- cubic Ag₄AsGa₁₂ (Im3̄m, no. 229): ML-r²SCAN shear modulus 16.9 GPa
- LaSc2Te2 (I4/mmm), Sc and Te on each other's sites, charge: 0: ML-r²SCAN energy to exchange two nearby atoms 3.30 eV
- triclinic Li₇Sr₈Mg₃Ga₈Al₁₄N₃₁ (P1, no. 1), neutral N vacancy (V_N), under nitrogen-rich conditions: ML-r²SCAN defect formation energy 3.22 eV
- orthorhombic Sc₂Ag₄Zn₃ intermetallic (Fmmm, no. 69): ML-r²SCAN plasma frequency 4.33 eV
- monoclinic C₁₃H₁₁N₃O₃ (Pc, no. 7): ML-r²SCAN hole mass 8.1 m_e
- monolayer SnO on Ti3C2Cl2: ML-r²SCAN+rVV10 unrelaxed work of separation 0.19 J/m²
- K2PtTe2 (Immm): ML-r²SCAN (remark: without LO-TO splitting) top optical phonon 182 cm⁻¹
- Ge2SiSc (I-42d): ML-HSE predicted band gap 0.00 eV
- rhombohedral Sc₃PdCu₈ intermetallic (R3̄m, no. 166): ML-r²SCAN resistivity at 300 K 23.7 μΩ cm
- Sb(0001) on MgGa2O4(001) (spinel structure): ML-r²SCAN+rVV10 with HSE06 band edges electron barrier 1.91 eV
- Y3Zr2Co4Pd6Zn5 (I-4m2): ML-r²SCAN shear modulus 41.1 GPa
- trigonal PtInIrO₆ (platinum indium iridium oxide) (P3̄1c, no. 163): ML-HSE predicted band gap 0.72 eV
- Ru (101̄0)/ML HfSe₂ contact: ML-r²SCAN+rVV10 unrelaxed work of separation 1.51 J/m²
- I-42d CuGaSe2(110) on Fd-3m Si(100): ML-r²SCAN+rVV10 with HSE06 band edges valence offset (film less substrate) -0.34 eV
- wolframite-type InTaO₄ (010) covered by CuZn (110): ML-r²SCAN+rVV10 (remark: this method failed a lab check) work of separation 1.18 J/m²
- BaCa6Zn (R-3m): ML-r²SCAN shear modulus 8.8 GPa